Output of a DFT surrogate (not simulated directly)

With ML-r²SCAN, we obtain for a neutral vacancy on the mercury sublattice in HgCu$_2$S$_3$ (Cm) (Hg-rich chemical potentials) a defect formation energy of 1.52 eV.
With ML-r²SCAN, we obtain for a neutral vacancy on the zinc sublattice in Zn$_2$AlO$_2$As (Cmc2$_1$) (Zn-rich chemical potentials) a defect formation energy of 2.50 eV.
Calculations on a neutral vacancy on the yttrium sublattice in YEr$_3$Al$_4$O$_{12}$ (Im$\bar{3}$) (Y-rich chemical potentials) with ML-r²SCAN+U yield a defect formation energy of 14.30 eV.
Calculations on a neutral O vacancy in RbBaMnO4 (Pnma) (O-rich) with ML-r²SCAN+U yield a defect formation energy of 3.19 eV.
With ML-r²SCAN, we obtain for a neutral vacancy on the vanadium sublattice in Ta$_4$VS$_8$ (P6$_3$/mmc) (V-rich chemical potentials) a defect formation energy of 2.74 eV.
With ML-r²SCAN, we obtain for a neutral S vacancy in In7S10 (R32) (S-rich) a defect formation energy of 1.38 eV.
Calculations on a neutral vacancy on the silicon sublattice in titanium monosilicide (Pnma) (Si-rich chemical potentials) with ML-r²SCAN yield a defect formation energy of 2.77 eV.
With ML-r²SCAN, we obtain for a neutral B vacancy in Mn5GeB2 (I4/mcm) (B-rich) a defect formation energy of 1.72 eV.
Calculations on a neutral vacancy on the sulfur sublattice in Rb$_2$Sr$_6$YbZnGe$_3$S$_{13}$ (P$\bar{3}$1m) (S-rich chemical potentials) with ML-r²SCAN+rVV10 yield a defect formation energy of 3.18 eV.
With ML-r²SCAN, we obtain for a neutral vacancy on the strontium sublattice in NaSr$_3$Sc$_2$Rh$_3$O$_{13}$ (I4/mmm) (Sr-rich chemical potentials) a defect formation energy of 8.05 eV.
Calculations on a neutral vacancy on the nitrogen sublattice in ScTaN (P4/nmm) (N-rich chemical potentials) with ML-r²SCAN yield a defect formation energy of 4.25 eV.
With ML-r²SCAN+rVV10, we obtain for a neutral vacancy on the silver sublattice in AgMg$_2$GaSe$_4$ (Pmn2$_1$) (Ag-rich chemical potentials) a defect formation energy of 1.34 eV.
Calculations on a neutral vacancy on the silicon sublattice in Ba$_2$Si$_5$N$_8$ (Cmc2$_1$) (Si-rich chemical potentials) with ML-r²SCAN yield a defect formation energy of 9.26 eV.
Calculations on a neutral vacancy on the manganese sublattice in GdMnBi$_2$ (P4/nmm) (Mn-rich chemical potentials) with ML-r²SCAN yield a defect formation energy of 0.25 eV.
With ML-r²SCAN, we obtain for a neutral vacancy on the zirconium sublattice in Zr$_2$PtC (P6$_3$/mmc) (Zr-rich chemical potentials) a defect formation energy of 4.43 eV.
Calculations on a neutral As vacancy in Sr3As2 (Cmcm) (As-rich) with ML-r²SCAN yield a defect formation energy of 3.62 eV.
With ML-r²SCAN+rVV10, we obtain for a neutral vacancy on the dysprosium sublattice in Cs$_4$NdDy$_3$Te$_8$ (R$\bar{3}$m) (Dy-rich chemical potentials) a defect formation energy of 7.28 eV.
Calculations on a neutral vacancy on the oxygen sublattice in HfTi$_3$O$_4$ (Pm$\bar{3}$m) (O-rich chemical potentials) with ML-r²SCAN yield a defect formation energy of 5.31 eV.
Calculations on a neutral vacancy on the oxygen sublattice in CuScO (R$\bar{3}$m) (O-rich chemical potentials) with ML-r²SCAN yield a defect formation energy of 6.20 eV.
Calculations on a neutral vacancy on the oxygen sublattice in Hf$_3$SnO$_8$ (P$\bar{1}$) (O-rich chemical potentials) with ML-r²SCAN yield a defect formation energy of 4.36 eV.
Calculations on a neutral vacancy on the oxygen sublattice in barium selenate (Cmce) (O-rich chemical potentials) with ML-r²SCAN yield a defect formation energy of 1.35 eV.
Calculations on a neutral vacancy on the phosphorus sublattice in Ti$_6$P$_5$ (C2/m) (P-rich chemical potentials) with ML-r²SCAN yield a defect formation energy of 3.63 eV.
Calculations on a neutral vacancy on the nitrogen sublattice in Sr$_3$Ge$_2$N$_2$ (P2$_1$/m) (N-rich chemical potentials) with ML-r²SCAN yield a defect formation energy of 1.48 eV.
Calculations on a neutral vacancy on the oxygen sublattice in La$_3$Yb$_2$In$_5$B$_4$O$_{15}$ (Amm2) (O-rich chemical potentials) with ML-r²SCAN yield a defect formation energy of 5.23 eV.